Estimates, from a fitted model

Each compound, then its ML-estimated Young's modulus [GPa]
TiZrGe: 193
CdN2: 74
Ti0.9Mo0.1C: 472
Ni8YTbGe8: 173
Fe13P126: 195
Sn6Ni6Ho: 153
WCu3V2Tl4O13: 54
Ti0.95Hf0.05N: 460
Ta3.98Ti4.02O0.02: 89
GaPtNd: 82
Ru6Ta7 (space group R-3m, #166): 247
Tb3Mg2Ti2As: 88
PtC (space group Fm-3m): 206
Ti0.96Zr0.04C (space group Fm-3m, #225): 452
Si2Sc0.73Yb1.27O7: 198
Lu2Yb2Pr2Si6O21: 179
Ni0.48Cu0.52 (space group Fm-3m, #225): 169
PtMnP: 136
TiSbW: 201
C2Si2Y: 219
Al0.72Si0.08Co6.32W0.88: 266
Nb0.85Ti0.15C: 502
CeSb1.72S0.28: 87
Hf0.1Fe0.9: 199
Ta2MnGe: 266
CoTaO4 (space group P2/c): 260
Eu2S3: 85
Hf0.54Zr0.46B2: 536
La0.34Ho2.66NbO7 (space group C2221): 192
Ti0.91Hf0.09N: 454
Sc5Mg3: 72
TiSi0.086C0.774N0.1: 404